Neural-network predictions (not simulated directly):

Q: What does ML-r2SCAN+rVV10 give for Cu(111) (Fm-3m) grown on GeTe(100) (Fm-3m), fit 2 (remark: this method failed a lab check)?
A: The work of separation is 1.52 J/m².

Task: estimate the ML-r2SCAN+rVV10 result for CoSi2(110) (Fm-3m) grown on MnTe(10-10) (P6_3/mmc) (remark: this method failed a lab check).
Answer: work of separation 1.13 J/m²

Task: estimate the ML-r2SCAN+rVV10 result for MgCl2(0001) (P-3m1) grown on Cu2ZnSnSe4(100) (I-4) (remark: this method failed a lab check).
Answer: work of separation 0.13 J/m²

Task: estimate the ML-r2SCAN+rVV10 result for Sc5Si3(10-10) (P6_3/mcm) grown on MoTe2(0001) (P6_3/mmc) (remark: this method failed a lab check).
Answer: work of separation 1.16 J/m²

Task: estimate the ML-r2SCAN+rVV10 result for I41md TaAs(103) on P213 PtAl(110) (remark: this method failed a lab check).
Answer: work of separation 2.31 J/m²

Task: estimate the ML-r2SCAN+rVV10 result for Ta3N5(110) (Cmcm) grown on Zn3P2(101) (P4_2/nmc), fit 2 (remark: this method failed a lab check).
Answer: work of separation 1.14 J/m²

Task: estimate the ML-r2SCAN+rVV10 result for P63/mmc Ta4AlC3(0001) on R-3m CdCl2(0001), fit 2 (remark: this method failed a lab check).
Answer: work of separation 0.85 J/m²

Task: estimate the ML-r2SCAN+rVV10 result for PrMg2(111) (Fd-3m) grown on Pt(111) (Fm-3m), fit 4 (remark: this method failed a lab check).
Answer: work of separation 4.29 J/m²

Task: estimate the ML-r2SCAN+rVV10 result for Sr2Ru3O10(110) (C2/m) grown on TaN(100) (Fm-3m) (remark: this method failed a lab check).
Answer: work of separation 4.69 J/m²

Task: estimate the ML-r2SCAN+rVV10 result for SrO(100) (Fm-3m) grown on Ag2O3(010) (Fdd2) (remark: this method failed a lab check).
Answer: work of separation 1.46 J/m²

Q: What does ML-r2SCAN+rVV10 give for Fe2O3(0001) (R-3c) grown on WSe2(0001) (P6_3/mmc) (remark: this method failed a lab check)?
A: The work of separation is 0.50 J/m².

Task: estimate the ML-r2SCAN+rVV10 result for TaSi2(10-11) (P6_422) grown on SnTe(110) (Fm-3m) (remark: this method failed a lab check).
Answer: work of separation 1.27 J/m²

Q: What does ML-r2SCAN+rVV10 give for Sr2Nb2O7(010) (Cmc2_1) grown on HgCdO2(100) (C2/m) (remark: this method failed a lab check)?
A: The work of separation is 0.64 J/m².

Q: What does ML-r2SCAN+rVV10 give for LaOCl(001) (P4/nmm) grown on CdTe(100) (F-43m), fit 3 (remark: this method failed a lab check)?
A: The work of separation is 0.27 J/m².

Q: What does ML-r2SCAN+rVV10 give for Sr4As2O(001) (I4/mmm) grown on GeTe(110) (Fm-3m) (remark: this method failed a lab check)?
A: The work of separation is 0.74 J/m².

Task: estimate the ML-r2SCAN+rVV10 result for TaBO4(100) (I4_1/amd) grown on Ga2O3(100) (C2/m) (remark: this method failed a lab check).
Answer: work of separation 0.90 J/m²

Q: What does ML-r2SCAN+rVV10 give for Im-3m Li(100) on I4/mmm OsAl2(001) (remark: this method failed a lab check)?
A: The work of separation is 1.78 J/m².

Q: What does ML-r2SCAN+rVV10 give for Al(111) (Fm-3m) grown on Ba2Nb5O9(001) (P4/mmm) (remark: this method failed a lab check)?
A: The work of separation is 1.16 J/m².

Q: What does ML-r2SCAN+rVV10 give for Bi(0001) (R-3m) grown on MgAl2O4(110) (Fd-3m) (remark: this method failed a lab check)?
A: The work of separation is 0.39 J/m².

Task: estimate the ML-r2SCAN+rVV10 result for Co2FeAl(100) (Fm-3m) grown on MoN(10-10) (P6_3mc) (remark: this method failed a lab check).
Answer: work of separation 4.26 J/m²

Task: estimate the ML-r2SCAN+rVV10 result for NdZn(111) (Pm-3m) grown on Sc2Si2O7(110) (C2/m) (remark: this method failed a lab check).
Answer: work of separation 1.17 J/m²

Task: estimate the ML-r2SCAN+rVV10 result for YSF(10-10) (P6_3/mmc) grown on Zn2SnO4(001) (Imma) [spinel (100)] (remark: this method failed a lab check).
Answer: work of separation 1.08 J/m²

Q: What does ML-r2SCAN+rVV10 give for P63mc CdS(10-10) on I-42d MgGeAs2(100) (remark: this method failed a lab check)?
A: The work of separation is 0.79 J/m².

Q: What does ML-r2SCAN+rVV10 give for ZrO2(110) (P2_1/c) grown on Pr2O3(0001) (P-3m1) (remark: this method failed a lab check)?
A: The work of separation is 1.91 J/m².